Learned estimates of DFT results for materials that may not exist (not simulated directly):

## orthorhombic VBa$_{2}$O$_{4}$ (space group Pna2$_{1}$)
ML-HSE06 results
reflectivity below the band gap: 0.100

## rhombohedral TaSc$_{2}$AgO$_{6}$ (space group R3)
ML-r²SCAN results
atomisation energy per atom including spin-orbit effects: 6.58 eV per atom

## tetragonal Co$_{2}$LaSr$_{3}$Se$_{12}$ (space group I4/mmm)
ML-r²SCAN results
modulus of the electron spin polarization P(E$_{F}$): 2.0 %

## ZrCu5SiNi12Pt2 (space group Amm2)
ML-r²SCAN results
density of states at the Fermi energy: 0.74 per eV per atom

## tetragonal Sc$_{5}$AgSe$_{8}$ (space group P$\bar{4}$2m)
ML-r2SCAN+rVV10 shifted to the HSE06 gap results
direct absorption onset at α = 1 μm⁻¹: 2.24 eV

## triclinic MnCd$_{2}$Li$_{5}$O$_{8}$ (space group P1)
ML-r2SCAN+U results
cell volume per atom: 10.4 Å^3/atom

## monoclinic Au$_{5}$Ga$_{2}$F$_{21}$ (space group P2/c)
ML-r²SCAN results
energy separation between the two highest valence bands: 0.001 eV

## Fr7UTe6 (space group R3)
ML-r²SCAN results
valence-band separation E$_{v1}$ − E$_{v2}$ within the VBM spin channel: 0.009 eV